{"formula": "orthorhombic LaSrN2Br", "sg": "No. 63", "xc": "ML-DFT-HSE06", "estimated band gap [eV]": 1.20}
{"formula": "tetragonal yttrium trifluoride", "sg": "No. 139", "xc": "ML-GW (G₀W₀@r2SCAN)", "estimated band gap [eV]": 11.26}
{"formula": "monoclinic rubidium sodium silver phosphide (RbNaAgP)", "sg": "No. 11", "xc": "ML-DFT-HSE06", "estimated band gap [eV]": 1.52}
{"formula": "rhombohedral calcium indium telluride (Ca2In2Te3)", "sg": "No. 166", "xc": "ML-HSE06+D3", "estimated band gap [eV]": 0.81}
{"formula": "Mg2SnS", "sg": "R-3m", "xc": "ML-DFT-HSE06", "estimated band gap [eV]": 0.00}
{"formula": "trigonal La2SiAt2", "sg": "No. 164", "xc": "ML-DFT-HSE06", "estimated band gap [eV]": 0.57}
{"formula": "trigonal GaScTeO2", "sg": "No. 164", "xc": "ML-HSE06+D3", "estimated band gap [eV]": 0.66}
{"formula": "orthorhombic zinc palladium scandium fluoride (ZnPdScF7)", "sg": "No. 20", "xc": "ML-DFT-HSE06", "estimated band gap [eV]": 3.99}
{"formula": "monoclinic Y2SrSi3O10", "sg": "No. 11", "xc": "ML-PBE0", "estimated band gap [eV]": 7.39}
{"formula": "W10H18N4Se4Te3", "sg": "P-1", "xc": "ML-DFT-HSE06", "estimated band gap [eV]": 1.75}
{"formula": "AlIn15Te8Se16", "sg": "Cm", "xc": "ML-HSEsol", "estimated band gap [eV]": 1.87}
{"formula": "SrMn(CO3)F2", "sg": "P63/m", "xc": "ML-DFT-HSE06", "estimated band gap [eV]": 5.61}